At the ML-DFT (r2SCAN) level, BP (001) with a NbO overlayer shows an interface energy of -0.4 J/m². According to ML-r2SCAN with hybrid band edges, 4H-SiC covered by a-Tb0.5Hf0.5O1.5N0.17 (remark: a learned potential made the glass; this method failed a lab check; 4f levels left out) has an electron barrier of 0.3 eV. At the ML-r2SCAN+rVV10 level, Tl2Ca3I8 in C2/m shows a formation energy of -1.5 eV per atom. According to ML-r2SCAN+rVV10, LaGeBi3 in R-3 has an estimated band gap of 0.0 eV. At the ML-DFT (r2SCAN) level, HfPb in contact with a-Al2O3, with 4.5 interfacial O atoms per nm² (remark: a learned potential made the glass; this method failed a lab check) shows an effective work function of 4.1 eV. At the ML-r2SCAN+rVV10 level, amorphous W61Ni39 oxide (remark: a learned potential made the glass) shows a density of 5.8 g/cm³. At the ML-r2SCAN+rVV10 level, melt-quenched amorphous boron calcium aluminum oxide (Ca/(B+Ca+Al) = 0.31, Al/(B+Ca+Al) = 0.29) (remark: a learned potential made the glass) shows a Young's modulus of 71 GPa. According to ML-r2SCAN+rVV10 with HSE06 band edges, Fm-3m Pt(111) on P3121 AlPO4(0001) (remark: this method failed a lab check) has an electron barrier of 4.0 eV. According to ML-r2SCAN+rVV10, La4Te3S4 in C2/m has a mean electron effective mass of 0.6 electron masses. According to ML-DFT (r2SCAN), the (100) surface of PbPt5P in P4/mmm has a surface energy of 1.1 J/m². According to ML-DD-RSH-CAM with spin-orbit coupling, SnTlLiS2 in C2/m has an estimated band gap of 1.1 eV. At the ML-hybrid DFT (HSE06) level, CoZnCa3O6 in R-3c shows a formation energy of -2.2 eV per atom. At the ML-r2SCAN with HSE06 band edges level, PdSi on N-terminated diamond(111) (remark: this method failed a lab check) shows an electron barrier of 0.9 eV. At the ML-hybrid DFT (HSE06) level, ZnLa2Se4 in Fd-3m shows an estimated band gap of 0.9 eV. At the ML-DFT (r2SCAN) level, a neutral nickel vacancy defect in InNi8Zr3 in R3m (Ni-rich chemical potentials) shows a formation energy of 1.7 eV. According to ML-r2SCAN+rVV10 with HSE06 band edges, Fm-3m MnS(100) on Ibam Ba2ZnAs2(110) has a valence offset (film less substrate) of -1.3 eV.